Throughout this document, values are a machine-learned model's estimates of what the named functional would produce, not calculations or measurements. Some random noise has been added.

We report the ML-r2SCAN+rVV10 work of separation (relaxed separated slabs minus the joined interface, per unit area, with the impurity on its preferred side) for ThO₂(110) (fluorite type) covered first with B impurities at 4.5e14 cm⁻² and then with TiN(001) (remark: this method failed a lab check: a work of adhesion's change between two substrates) as 1.20 J/m2.
The table lists the ML-hybrid DFT (HSE06) E_bind (neutral pair from neutral constituents, energy released on pairing) for a substitutional vanadium impurity next to a substitutional Cd impurity in diamond cubic Si (Fd-3m) as 1.5 eV.
ML-DFT (r2SCAN) predicts the dopant segregation energy for the Ti_i defect in the interfacial region of V₃Si/Ge(110) (remark: an idealized interface) to be -2.7 eV.
What does ML-hybrid DFT (HSE06) give for the association energy (neutral pair from neutral constituents, > 0 is attractive) of Co on Ge's site next to Sn on Si's site in zinc-blende SiGe (F-43m, an ordered alloy)? about 0.3 eV.
Result for a film of Pt₃Sn(111) on O-terminated PdCoO₂(0001) (delafossite type) with Zr at an areal density of 5.6 nm^-2 at the interface (remark: this method has passed no lab check, and failed one on pairs that react), ML-r2SCAN+rVV10 level, interfacial work of separation (both surfaces relaxed, impurity retained by the one that binds it more strongly): about 3.0 J/m2.
Entry for the Si-on-Ge substitution located at the Ge(111)/Pt boundary (remark: an idealized interface): ML-DFT (r2SCAN) interface segregation energy (lowest-energy interface site minus semiconductor bulk site) = -0.82 eV.
The ML-DFT (r2SCAN) dopant segregation energy (best interface site relative to the semiconductor interior, negative if the interface is preferred) for C at a site normally held by Si at the interface of Si(111) with an overlayer of Al (remark: an idealized interface) is -0.4 eV.
For Ta₂C(011̄2) (anti-CdI2 type) coated with Cr(110), with F at a coverage of 0.42 ML at the boundary (remark: this method has passed no lab check, and failed one on pairs that react), the relaxed separation energy per unit area at the ML-r2SCAN+rVV10 level of theory is 1.7 J/m2.
Next is an interface holding Al at an areal density of 7.3 nm^-2 between Sn(100) and NbC(001) (rock salt type) (remark: this method has passed no lab check, and failed one on pairs that react), where ML-r2SCAN+rVV10 puts the relaxed interfacial work of separation at 1.4 J/m2.
Within the ML-hybrid DFT (HSE06) approximation, the E_bind (positive = bound) for neutral defects for Br on Ge's site next to Hf on Si's site in zinc-blende SiGe (F-43m, an ordered alloy) takes the value about 2.28 eV.
If ML-hybrid DFT (HSE06) is used for Fe on In's site next to H on As's site in CuAu-I ordered InGaAs2 (P-4m2, an ordered alloy), the resulting binding energy of the complex (energy cost of separating the pair) for neutral pair from neutral constituents is -0.23 eV.
Evaluating the dopant segregation energy (positive if the dopant prefers the semiconductor interior to every interface site) for the B_i defect at the interface between Ru and Si(110) (remark: an idealized interface) with ML-DFT (r2SCAN) gives about -2.59 eV.
The best-site segregation energy (interface minus semiconductor interior) that ML-DFT (r2SCAN) assigns to C substituting for Ge at the plane of contact between TaRu and Ge(100) (remark: an idealized interface) is about -1.38 eV.
Entry for a nearest-neighbor O_As–Be_In pair in CuAu-I ordered InGaAs2 (P-4m2, an ordered alloy): ML-hybrid DFT (HSE06) binding energy Eb (neutral pair from neutral constituents, energy cost of separating the pair) = 0.7 eV.
The ML-DFT (r2SCAN) functional places the segregation energy (minimum dopant energy over interface sites minus its energy within the semiconductor) for one C atom in an interstitial position placed at the VNi₂-on-Ge(100) interface (remark: an idealized interface) at -3.54 eV.
